ML estimates (not calculations)

[ML-HSE06 + SOC] junction between Ga0.5625In0.4375As and In0.25Al0.1875Ga0.5625As, pseudomorphic on GaAs0.5P0.5(110) (remark: this method failed a lab check): CBM of the second layer relative to the first layer = 0.26 eV
[ML-HSE06 + SOC] junction between In0.4375Al0.5625As0.5P0.5 and Ga0.1875Al0.8125As, pseudomorphic on InP(001) (remark: this method failed a lab check): CBM of the second layer relative to the first layer = -0.04 eV